| compound | symmetry | functional | result |
|---|---|---|---|
| TlGeAsO₆ | P321, #150 | ML-r2SCAN with spin–orbit coupling | VB spin splitting 5.47 meV |
| Ti₃CrMg₂ | P4/mmm, #123 | ML-r²SCAN | solar absorptance of an opaque sample 42.1 % |